Estimated by a model fitted to DFT

## Fm-3m ThSe (100) grown on Fm-3m RbF (100)
ML-estimated r²SCAN+rVV10 results
remark: this method failed a lab check: work of separation
work of separation: 0.42 J/m²

## Fd-3m MgCu2 (110) grown on P63/mmc Zr (0001)
ML-estimated r²SCAN+rVV10 results
work of separation: 3.28 J/m²

## Pm-3m FeRh (110) grown on P63/mmc SrCuAs (0001)
ML-estimated r²SCAN+rVV10 results
remark: this method failed a lab check: work of separation
work of separation: 1.06 J/m²

## I4/mcm Cr5B3 (101) grown on I-42d CaGeN2 (001)
ML-estimated r²SCAN+rVV10 results
remark: this method failed a lab check: work of separation
work of separation: 3.34 J/m²

## P63/mmc Ru (0001) grown on I-42d CuBSe2 (103)
ML-estimated r²SCAN+rVV10 results
remark: this method failed a lab check: work of separation
work of separation: 1.74 J/m²

## Pm-3n Cr3Si (100) grown on P6/mmm YSi2 (10-10)
ML-estimated r²SCAN+rVV10 results
work of separation: 3.48 J/m²

## Cmcm TaB (001) grown on P-3m1 BaMg2Sb2 (0001)
ML-estimated r²SCAN+rVV10 results
remark: this method failed a lab check: work of separation
work of separation: 2.17 J/m²

## P4/mmm TaRu (101) grown on P-3m1 Er2O2Se (01-11)
ML-estimated r²SCAN+rVV10 results
remark: this method failed a lab check: work of separation
work of separation: 2 J/m²

## Fm-3m LaMg3 (100) grown on Pnma CoB (001)
ML-estimated r²SCAN+rVV10 results
work of separation: 3.22 J/m²

## I222 Ag2BaSnS4 (001) grown on P42/nmc HgI2 (001)
ML-estimated r²SCAN+rVV10 results
work of separation: 0.23 J/m²

## Fm-3m LuS (100) grown on Cmcm InPO4 (011)
ML-estimated r²SCAN+rVV10 results
remark: this method failed a lab check: work of separation
work of separation: 2.23 J/m²

## Cr (110)/rock salt-structured NbC (110)
ML-estimated r²SCAN+rVV10 results
remark: this method has passed no lab check, and failed one on pairs that react
work of separation: 4.35 J/m²

## Pm-3m TiTc(100) on R-3c AlF3(01-12)
ML-estimated r²SCAN+rVV10 results
remark: this method failed a lab check: work of separation
work of separation: 0.73 J/m²

## Pbcn BiVO4 (010) grown on P-3m1 HfSe2 (0001)
ML-estimated r²SCAN+rVV10 results
work of separation: 0.22 J/m²

## Fd-3m LaNi2 (110) grown on P2/c ScNbO4 (110)
ML-estimated r²SCAN+rVV10 results
remark: this method failed a lab check: work of separation
work of separation: 1.9 J/m²

## I4/mcm Ta5Si3 (110) grown on I4/mmm NbPd3 (112)
ML-estimated r²SCAN+rVV10 results
work of separation: 4.16 J/m²

## I41/amd GdVO4 (100) grown on Fm-3m PbTe (110)
ML-estimated r²SCAN+rVV10 results
work of separation: 0.64 J/m²

## I41md NbAs(101) on R-3m Bi(0001)
ML-estimated r²SCAN+rVV10 results
work of separation: 0.81 J/m²

## P-4m2 Si3Ge (110) [diamond structure (100)] grown on F-43m InAs (100)
ML-estimated r²SCAN+rVV10 results
work of separation: 2.04 J/m²

## I4/mmm Hf3Te2 (001) grown on Fm-3m Ca (100)
ML-estimated r²SCAN+rVV10 results
work of separation: 1 J/m²

## R-3m RbLuO2 (10-14) grown on P42/mnm GeO2 (110)
ML-estimated r²SCAN+rVV10 results
work of separation: 0.91 J/m²

## P-3m1 La2O2S (0001) grown on C2/c LaNbO4 (22-1)
ML-estimated r²SCAN+rVV10 results
work of separation: 1.2 J/m²

## I4/mmm VNi3 (101) grown on Pm-3m PrCd (100)
ML-estimated r²SCAN+rVV10 results
work of separation: 3.75 J/m²

## P4/mbm V3B2 (100) grown on F-43m AlAs (110)
ML-estimated r²SCAN+rVV10 results
remark: this method failed a lab check: work of separation
work of separation: 3.32 J/m²

## Pmc21 AlGaN2 (010) [wurtzite (10-10)] grown on Pnma Ca2GeO4 (010)
ML-estimated r²SCAN+rVV10 results
work of separation: 1.43 J/m²

## P63/mmc WS2 (0001) grown on Pnma SrTa2O6 (100)
ML-estimated r²SCAN+rVV10 results
work of separation: 0.34 J/m²

## P4/nmm InBi (001) grown on Fm-3m PbSe (100)
ML-estimated r²SCAN+rVV10 results
remark: this method failed a lab check: work of separation
work of separation: 0.37 J/m²

## R-3m KPrS2 (0001) grown on Fm-3m HfO2 (111)
ML-estimated r²SCAN+rVV10 results
work of separation: 0.3 J/m²

## Cd(0001) on YSi(111) (CrB structure)
ML-estimated r²SCAN+rVV10 results
remark: this method has passed no lab check, and failed one on pairs that react
work of separation: 1.33 J/m²

## Pmc21 InGaN2 (100) [wurtzite (11-20)] grown on P41212 MgAs4 (100)
ML-estimated r²SCAN+rVV10 results
work of separation: 1.14 J/m²

## P63/mcm Nb5N6 (10-10) grown on Fm-3m MgS (100)
ML-estimated r²SCAN+rVV10 results
remark: this method failed a lab check: work of separation
work of separation: 1.65 J/m²

## P63/mmc Hf (0001) grown on P-4m2 Ga2AsP (100) [zincblende (110)]
ML-estimated r²SCAN+rVV10 results
remark: this method failed a lab check: work of separation
work of separation: 2.9 J/m²